Estimates for ideal, clean interfaces

Q: What does surrogate r2SCAN+rVV10 give for CaZrO3(001) [Pnma] with an Ag2SeO4(011) [Fddd] overlayer?
A: The W_sep is 1.4 J/m².

Q: What does surrogate r2SCAN+rVV10 give for BeS(110) [F-43m] with a Sr3GeO(100) [Pnma] overlayer?
A: The W_sep is 0.7 J/m².

Task: estimate the surrogate r2SCAN+rVV10 result for Si(110) [Fd-3m] with a Hf5Te4(110) [I4/m] overlayer (remark: this method failed a lab check: work of separation).
Answer: W_sep 1.4 J/m²

Task: estimate the surrogate r2SCAN+rVV10 result for Ga2O3(01-12) [R-3c] with a TbZn(110) [Pm-3m] overlayer (remark: this method failed a lab check: work of separation).
Answer: W_sep 2.5 J/m²

Task: estimate the surrogate r2SCAN+rVV10 result for Bi4Te3(01-15) [R-3m] with a Ni(100) [Fm-3m] overlayer (remark: this method failed a lab check: work of separation).
Answer: W_sep 2.4 J/m²

Q: What does surrogate r2SCAN+rVV10 give for Ta5Si3(110) [I4/mcm] with a ScGe(001) [Cmcm] overlayer?
A: The W_sep is 3.1 J/m².

Task: estimate the surrogate r2SCAN+rVV10 result for BaO(100) [Fm-3m] with a SrSnO3(010) [Pnma] overlayer.
Answer: W_sep 2.7 J/m²

Q: What does surrogate r2SCAN+rVV10 give for Ag(001) on NaCl(001) (rock salt structure) (remark: this method failed a lab check: a work of adhesion's change between two substrates)?
A: The W_sep is 0.4 J/m².